Estimated by a model fitted to DFT

## Ni₃Sn₄(001)/HfIr₃(100)
ML-r²SCAN+rVV10 results
interfacial work of separation: 4.55 J m⁻²

## Ir(110)/SrCuAs(0001)
ML-r²SCAN+rVV10 results
remark: this method failed a lab check: work of separation
interfacial work of separation: 1.69 J m⁻²

## P6/mmm TaB2(10-11) on P63/mmc Zr3Al3C5(0001)
ML-r²SCAN+rVV10 results
interfacial work of separation: 2.49 J m⁻²

## Pmmn RuB2(110) on Pm-3m ScPt(111)
ML-r²SCAN+rVV10 results
interfacial work of separation: 3.27 J m⁻²

## Cu₆Sn₅(110)/FeRh(100)
ML-r²SCAN+rVV10 results
interfacial work of separation: 3.22 J m⁻²

## RuB₂(100)/monoclinic MoO₂(101̄)
ML-r²SCAN+rVV10 results
interfacial work of separation: 2.51 J m⁻²

## ZrNi₃(101̄1)/Nb₃B₂(100)
ML-r²SCAN+rVV10 results
interfacial work of separation: 5.36 J m⁻²

## ZrPtGe(100)/cubic C(110)
ML-r²SCAN+rVV10 results
remark: this method failed a lab check: work of separation
interfacial work of separation: 4.67 J m⁻²

## Im-3m W(110) on F-43m Li2AgSb(100)
ML-r²SCAN+rVV10 results
remark: this method failed a lab check: work of separation
interfacial work of separation: 2.31 J m⁻²

## Cmcm SrSn(010) on I-43d Y2C3(110)
ML-r²SCAN+rVV10 results
interfacial work of separation: 1.16 J m⁻²

## R-3m PtTe(0001) on Pm-3m BaNbO3(100)
ML-r²SCAN+rVV10 results
interfacial work of separation: 1.19 J m⁻²

## F-43m GaSb(110) on Imma NiFe2O4(100) [spinel (110)]
ML-r²SCAN+rVV10 results
interfacial work of separation: 1.48 J m⁻²